The numbers that follow are not calculations or measurements: all are machine-learned estimates of what the specified method would give. Some random noise has been added.

The pair dissociation energy (energy needed to split the neutral pair into isolated neutral defects) obtained with ML-predicted HSE06 for a complex of La at a site normally held by Sc and P at a site normally held by O at nearest-neighbour separation in bixbyite Sc2O3 is -0.3 eV.
ML-predicted HSE06 binding energy for the 1NN complex of Ti substituting for Ce with the F interstitial in CeO2 (Fm-3m) (remark: all defects neutral): 2.9 eV.
Q: What is the ML-predicted HSE06 defect-pair binding energy (all species neutral, positive for attraction) for a single B atom replacing Ga and the W-on-Ga substitution in adjacent positions in the zinc-blende GaP lattice? A: about -0.1 eV.
For the binding energy (separated minus paired, all defects neutral) for the 1NN complex of Fe at an interstitial site with Al at a site normally held by Ge in GeO2 (P42/mnm), the ML-predicted HSE06 value is 3.83 eV.
With exchange and correlation described by ML-predicted HSE06, the pair stabilization energy (energy saved by combining two neutral defects into a neutral complex) for the Re-on-Hf substitution paired with Te at a site normally held by O at nearest-neighbour distance in HfSiO4 (I41/amd) is 2.70 eV.
The ML-predicted HSE06 result for the pair binding strength (energy by which the neutral pair lies below its separate neutral constituents) of a defect pair in wurtzite AlN with the Mg-on-Al substitution next to a single Fe atom replacing Al is about 1.44 eV.
Result for bixbyite Sc2O3 containing an interstitial Ti atom and Se at a site normally held by O as nearest neighbours, ML-predicted HSE06 level, binding energy (energy released when two neutral defects form a neutral pair): 0.6 eV.
With exchange and correlation described by ML-predicted HSE06, the binding energy for a pair of adjacent defects in rhombohedral LaAlO3 comprising a single Ti interstitial and Cd at a site normally held by La (remark: all defects neutral) is about 6.38 eV.
Density functional theory with ML-predicted HSE06 puts the pair binding energy (energy of the isolated neutral defects minus that of the neutral pair) for P on the In sublattice as a nearest neighbour of the B interstitial in crystalline InGaZnO4, with Ga and Zn ordered in rows at about 1.9 eV.
As for one Ti atom in place of a host W atom adjacent to an adsorbed W atom in monolayer WS2, the neutral binding energy (referenced to the two isolated neutral defects, positive if pairing is favoured) with ML-predicted HSE06 comes out at about 2.06 eV.
ML-predicted HSE06 defect-defect binding energy for one Y atom in place of a host Al atom next to P occupying one O site in θ-Al2O3 (remark: all defects neutral): -0.3 eV.
System: the 1NN complex of an extra Hf atom between lattice sites with Si occupying one Ga site in zinc-blende GaAs; functional: ML-predicted HSE06; binding energy (neutral pair relative to its separate neutral parts, positive if bound): 0.2 eV.
We report the ML-predicted HSE06 binding energy (cost of moving the two defects far apart, all species neutral) for a pair of adjacent defects in ZnO comprising the Hf interstitial and substitutional In on the Zn site as 0.0 eV.
In ML-predicted HSE06, the binding energy associated with Mo at an interstitial site next to a single Au interstitial in SnO2 (remark: all defects neutral) is 1.8 eV.
Going by ML-predicted HSE06, the association energy (energy released on pairing, with all species neutral) for P at a site normally held by Se in the first coordination shell of a single Ta adatom in monolayer MoSe2 should be 1.7 eV.
